These calculated values have been blurred a little, so none is exact

formula  system  theory  remark  result
monoclinic zirconia  O monovacancy neighboring a Sc atom occupying a Zr lattice site (V$_{O}$–Sc$_{Zr}$)  approximate HSE06  -  trap depth E$_c$ − E$_t$ (1+/0) 1.41 eV
monoclinic hafnium oxide  Mg atom occupying a Hf lattice site neighboring a Ba atom occupying a Hf lattice site (Mg$_{Hf}$–Ba$_{Hf}$)  approximate HSE06  the host may rearrange around Ba_Hf–Mg_Hf(0); the host may rearrange around Ba_Hf–Mg_Hf(-2)  trap depth E$_c$ − E$_t$ (0/2-) 4.29 eV